Estimates for ideal, clean interfaces

ML-r2SCAN+rVV10 gives Cmce Ga(111) on P6322 Ni3N(10-11) a work of separation per unit area of 4.14 J/m².
ML-r2SCAN+rVV10 gives an Au(111)/Mg$_4$Ta$_2$O$_9$(0001) stack (remark: this method failed a lab check: work of separation) a work of separation per unit area of 0.89 J/m².
ML-r2SCAN+rVV10 gives a PtSn$_2$(110)/SnSe(100) (Pnma) stack (remark: this method failed a lab check: work of separation) a work of separation per unit area of 0.61 J/m².
ML-r2SCAN+rVV10 predicts that a PtSn(10$\bar{1}$1)/Mg(0001) stack has a work of separation per unit area of 2.42 J/m².
ML-r2SCAN+rVV10 gives a cubic La(110)/Ti$_2$GaN(0001) stack a work of separation per unit area of 2.72 J/m².
ML-r2SCAN+rVV10 gives a RbDyS$_2$(0001)/Ca$_4$As$_2$O(101) stack a work of separation per unit area of 0.64 J/m².
ML-r2SCAN+rVV10 gives a NbP(001)/NdPO$_4$(010) stack (remark: this method failed a lab check: work of separation) a work of separation per unit area of 1.47 J/m².
ML-r2SCAN+rVV10 predicts that Pm-3n V3Ge(110) on P42/mnm TaO2(110) has a work of separation per unit area of 3.28 J/m².
ML-r2SCAN+rVV10 gives an ErMg(111)/TaBO$_4$(110) stack (remark: this method failed a lab check: work of separation) a work of separation per unit area of 2.57 J/m².
ML-r2SCAN+rVV10 gives a FePt(001)/MgH$_2$(101) stack (remark: this method failed a lab check: work of separation) a work of separation per unit area of 2.56 J/m².
ML-r2SCAN+rVV10 predicts that a Fe(110)/V$_3$B$_2$(201) stack has a work of separation per unit area of 5.52 J/m².
ML-r2SCAN+rVV10 predicts that Pnnm Zr2Se(100) on R-3m RbDyO2(10-14) (remark: this method failed a lab check: work of separation) has a work of separation per unit area of 0.87 J/m².